We used a machine-learned model to estimate what the named method would give for every value below; these are not calculations or measurements. Some random noise has been added.

The surrogate r2SCAN+rVV10 functional places the relaxed work of separation (impurity left on the energetically preferred surface) for Ni(001) on X2 oxyorthosilicate-type Y2SiO5(-111) with 4.0 Al atoms per square nanometre between them (remark: this method failed a lab check: a work of adhesion's change between two substrates) at 1.29 J/m².
With exchange and correlation described by surrogate r2SCAN, the work of adhesion (energy per area to part the interface into relaxed surfaces, leaving the impurity where the energy is lower) for a layer of In(101) on a substrate of zircon-type ScPO4(100) with Cl at a dose of 1.1e15 cm^-2 sandwiched between them (remark: not checked against measurements) is 0.0 J/m².
Checked the surrogate r2SCAN relaxed adhesion energy (work per area to split the interface, minimized over which surface keeps the impurity) for Pt(111)/GeO2(101) (rutile structure) with Si impurities at 5.4e14 cm⁻² between film and substrate (remark: not checked against measurements) and got 1.8 J/m2.
Estimated film-substrate work of separation (including relaxation, with the impurity remaining on the surface where it is more stable) for Sn(100) on ε-TaN-type TaN(10-11) with Al at 5.4 atoms per nm² where the two meet (remark: this method has passed no lab check, and failed one on pairs that react) (surrogate r2SCAN+rVV10): about 1.8 J/m².
Turning to an overlayer of RuAl(110) on Re-ended rhenium diboride-type ReB2(0001) with O at a coverage of 0.62 ML at the buried interface (remark: not checked against measurements), the surrogate r2SCAN relaxed film-substrate work of separation amounts to 1.18 J/m2.
The predicted work of separation for a layer of Au(001) on a substrate of rutile-type GeO2(100) with S at an areal density of 4.0 nm^-2 sandwiched between them (remark: not checked against measurements), using surrogate r2SCAN, is 0.0 J/m².
The interfacial work of separation for the Sr(001)/rock salt-type TiC(001) interface with F at a dose of 4.5e14 cm^-2 (remark: not checked against measurements), according to surrogate r2SCAN, is 1.3 J/m2.
Using surrogate r2SCAN, we find that the separation energy per unit area (after relaxation, impurity kept on the side that minimizes the energy) for the Be(0001)/B-ended TaB2(0001) (aluminium diboride structure) junction incorporating H at a coverage of 0.08 ML (remark: not checked against measurements) is 1.8 J/m².
Modelling the Sb(0001)-on-A-type sesquioxide-type La2O3(0001) interface carrying a sheet density of 3.3e14 O atoms per cm² (remark: this method failed a lab check: a work of adhesion's change between two substrates) with surrogate r2SCAN+rVV10, one finds that the relaxed separation energy per unit area is 0.7 J/m2.
At the surrogate r2SCAN level, the work of separation (relaxed, with the impurity staying on whichever surface gives the lower energy) for the Ir(111)-on-KCl(001) (rock salt structure) interface carrying 5.1 atoms/nm² of C (remark: not checked against measurements) is 0.2 J/m².
